Formula; Method; Remark; Result
PbHf0.5Sn0.5O3/KTaO3 heterojunction (substrate: PbZr0.5Ti0.5O3(001)); an ML model of a dielectric-dependent hybrid + SOC; this method failed a lab check; valence band offset ΔEv (positive if lower in KTaO3) 0.68 eV
β-Al0.75In0.5Ga0.75O3/β-(In0.25Ga0.75)2O3 heterojunction (substrate: β-Al1.25In0.25Ga0.5O3(010)); an ML model of a dielectric-dependent hybrid + SOC; this method failed a lab check; valence band offset ΔEv (positive if lower in β-In0.5Ga1.5O3) 0.00 eV
PbGeO3/K0.5Ag0.5Ta0.25Nb0.75O3 heterojunction (substrate: PrScO3(001)); an ML model of a dielectric-dependent hybrid + SOC; this method failed a lab check; valence band offset ΔEv (positive if lower in K0.5Ag0.5Ta0.25Nb0.75O3) 0.53 eV
β-(Al0.375Ga0.625)2O3/β-AlGaO3 heterojunction (substrate: β-Al1.25In0.25Ga0.5O3(010)); an ML model of a dielectric-dependent hybrid + SOC; this method failed a lab check; valence band offset ΔEv (positive if lower in β-AlGaO3) 0.03 eV
β-(Al0.75Ga0.25)2O3/β-(Al0.375Ga0.625)2O3 heterojunction (substrate: β-Ga2O3(001)); an ML model of a dielectric-dependent hybrid + SOC; this method failed a lab check; valence band offset ΔEv (positive if lower in β-Al0.75Ga1.25O3) -0.22 eV
YScO3/LaGa0.75In0.25O3 heterojunction (substrate: YInO3(001)); an ML model of a dielectric-dependent hybrid + SOC; this method failed a lab check; valence band offset ΔEv (positive if lower in LaGa0.75In0.25O3) 0.03 eV
SrHf0.25Ti0.75O3/SrHf0.75Sn0.25O3 heterojunction (substrate: KTaO3(001)); an ML model of a dielectric-dependent hybrid + SOC; this method failed a lab check; valence band offset ΔEv (positive if lower in SrHf0.75Sn0.25O3) 0.69 eV
Ba0.5Sr0.5TiO3/KNb0.25Sb0.75O3 heterojunction (substrate: SrTiO3(001)); an ML model of a dielectric-dependent hybrid + SOC; this method failed a lab check; valence band offset ΔEv (positive if lower in KNb0.25Sb0.75O3) 0.89 eV
β-Al0.5In0.25Ga1.25O3/β-(In0.25Ga0.75)2O3 heterojunction (substrate: β-Ga2O3(−201)); an ML model of a dielectric-dependent hybrid + SOC; this method failed a lab check; valence band offset ΔEv (positive if lower in β-In0.5Ga1.5O3) -0.17 eV
NaSbO3/Ba0.5Sr0.5GeO3 heterojunction (substrate: AgSbO3(001)); an ML model of a dielectric-dependent hybrid + SOC; this method failed a lab check; valence band offset ΔEv (positive if lower in Ba0.5Sr0.5GeO3) -1.06 eV
SrZrO3/LaInO3 heterojunction (substrate: Sr0.5Pb0.5Hf0.75Ge0.25O3(001)); an ML model of a dielectric-dependent hybrid + SOC; this method failed a lab check; valence band offset ΔEv (positive if lower in LaInO3) -0.71 eV
SrTi0.25Ge0.75O3/PbTiO3 heterojunction (substrate: AgNbO3(001)); an ML model of a dielectric-dependent hybrid + SOC; this method failed a lab check; valence band offset ΔEv (positive if lower in PbTiO3) -1.03 eV
β-Al1.25In0.5Ga0.25O3/β-Al0.75Ga1.25O3 on β-Al1.25In0.25Ga0.5O3(001); an ML model of a dielectric-dependent hybrid + SOC; this method failed a lab check; valence band offset ΔEv (positive if lower in β-Al0.75Ga1.25O3) 0.01 eV
KTa0.25Nb0.75O3/LaAl0.5Y0.5O3 heterojunction (substrate: Ca0.5Pb0.5Zr0.5Sn0.5O3(001)); an ML model of a dielectric-dependent hybrid + SOC; this method failed a lab check; valence band offset ΔEv (positive if lower in LaAl0.5Y0.5O3) 0.24 eV
SrHfO3/BiYO3 heterojunction (substrate: BaSn0.5Ge0.5O3(001)); an ML model of a dielectric-dependent hybrid + SOC; this method failed a lab check; valence band offset ΔEv (positive if lower in BiYO3) -1.50 eV
K0.5Na0.5SbO3/K0.5Ag0.5Nb0.5Sb0.5O3 on AgNbO3(001); an ML model of a dielectric-dependent hybrid + SOC; this method failed a lab check; valence band offset ΔEv (positive if lower in K0.5Ag0.5Nb0.5Sb0.5O3) -0.65 eV
KSbO3/KNbO3 heterojunction (substrate: SrZr0.75Sn0.25O3(001)); an ML model of a dielectric-dependent hybrid + SOC; this method failed a lab check; valence band offset ΔEv (positive if lower in KNbO3) -0.29 eV
Ba0.5Ca0.5HfO3/LaScO3 heterojunction (substrate: Ba0.5Sr0.5TiO3(001)); an ML model of a dielectric-dependent hybrid + SOC; this method failed a lab check; valence band offset ΔEv (positive if lower in LaScO3) -0.56 eV
CaZrO3/CaGeO3 heterojunction (substrate: YGaO3(001)); an ML model of a dielectric-dependent hybrid + SOC; this method failed a lab check; valence band offset ΔEv (positive if lower in CaGeO3) -0.07 eV
SrZrO3/KNbO3 heterojunction (substrate: LSAT(001)); an ML model of a dielectric-dependent hybrid + SOC; this method failed a lab check; valence band offset ΔEv (positive if lower in KNbO3) -0.24 eV
β-Al0.5In0.25Ga1.25O3/β-Al1.25Ga0.75O3 on β-AlIn0.25Ga0.75O3(001); an ML model of a dielectric-dependent hybrid + SOC; this method failed a lab check; valence band offset ΔEv (positive if lower in β-Al1.25Ga0.75O3) 0.27 eV
La0.5Bi0.5Ga0.5In0.5O3/Ba0.5Sr0.5TiO3 heterojunction (substrate: AgTa0.25Nb0.75O3(001)); an ML model of a dielectric-dependent hybrid + SOC; this method failed a lab check; valence band offset ΔEv (positive if lower in Ba0.5Sr0.5TiO3) 0.49 eV
PbZr0.25Ti0.75O3/NaNbO3 heterojunction (substrate: KNbO3(001)); an ML model of a dielectric-dependent hybrid + SOC; this method failed a lab check; valence band offset ΔEv (positive if lower in NaNbO3) 0.87 eV
PbSnO3/PbSn0.5Ti0.5O3 heterojunction (substrate: Ba0.5Pb0.5TiO3(001)); an ML model of a dielectric-dependent hybrid + SOC; this method failed a lab check; valence band offset ΔEv (positive if lower in PbSn0.5Ti0.5O3) -0.32 eV